These calculated values have been blurred a little, so none is exact.

For the In0.5Al0.5As/In0.5Ga0.5As(001) heterojunction with an interfacial Sb_As defect (0.72·10¹⁴ at./cm²), the energy of segregation to the interface from within In0.5Ga0.5As expected from approximate r2SCAN is about 0.0 eV.
Using approximate r2SCAN, we find that the interfacial segregation energy (Si bulk reference) for As replacing Ge or Si at the interface between Si0.75Ge0.25 and the Si(001) substrate (0.84·10¹⁴ at./cm²) (remark: the alloy is an ordered stand-in) is about 0.0 eV.
[approximate r2SCAN] The interfacial segregation energy (Si bulk reference) for the Li interstitial at the interface between Si0.5Ge0.5 and the Si(001) substrate (1.69·10¹⁴ at./cm²) (remark: the alloy is an ordered stand-in) is about -0.09 eV.
With approximate HSE06, the energy of segregation to the interface from within GaAs for Si substituting for Al or Ga at the Al0.25Ga0.75As/GaAs(001) interface (1.56·10¹⁴ at./cm²) is about -0.05 eV.
According to approximate r2SCAN, the energy of segregation to the interface from within AlAs for Cd in place of Al or Ga at the interface of AlAs on GaAs(001) (1.56×10¹⁴ per cm²) equals -0.08 eV.
In this work, the energy of segregation to the interface from within Si0.75Ge0.25 for Te in place of Ge or Si at the interface of Si0.75Ge0.25 on Si(001) (1.69×10¹⁴ per cm²) (remark: the alloy is an ordered stand-in) at the approximate r2SCAN level is 0.01 eV.
If approximate r2SCAN is used for the Al0.25Ga0.75As/GaAs(001) heterojunction with an interfacial Se_As defect (0.78·10¹⁴ at./cm²), the resulting energy of segregation to the interface from within GaAs is 0.01 eV.
If approximate r2SCAN is used for C substituting for Ge or Si at the interface of Ge grown on Si0.25Ge0.75(001) (0.79·10¹⁴ at./cm²) (remark: the alloy is an ordered stand-in), the resulting energy of segregation to the interface from within Si0.25Ge0.75 is about -0.09 eV.
What does approximate HSE06 give for the interfacial segregation energy (Si bulk reference) of Bi replacing Ge or Si at the interface between Si0.5Ge0.5 and the Si(001) substrate (1.69·10¹⁴ at./cm²) (remark: the alloy is an ordered stand-in)? about -0.03 eV.
Note on substitutional N on the Ge site at the GaAs/Ge(110) interface (1.46·10¹⁴ at./cm²): interfacial segregation energy (Ge bulk reference) with approximate r2SCAN is about -0.25 eV.
Result for the In0.25Ga0.75N/GaN(0001) heterojunction with an interfacial S_N defect (2.85·10¹⁴ at./cm²), approximate HSE06 level, energy of segregation to the interface from within In0.25Ga0.75N: about -0.10 eV.
If approximate r2SCAN is used for Sb substituting for As or P at the In0.5Ga0.5P/GaAs(001) interface (0.78·10¹⁴ at./cm²), the resulting energy of segregation to the interface from within In0.5Ga0.5P is -0.07 eV.
At the approximate HSE06 level, the energy of segregation to the interface from within GaAs for Sn in place of Al or Ga at the interface of AlAs on GaAs(001) (1.56×10¹⁴ per cm²) is 0.0 eV.
